Machine-learning estimates (not calculations).

According to ML-r²SCAN and r²SCAN+rVV10, Al2GeS (Pna21) has an ion-clamped dielectric constant of 8.9.
According to ML-r²SCAN, Cu2Ga6ZnSiS12 (I-4, #82) has a high-frequency dielectric constant ε_∞ (r2SCAN) of 6.38.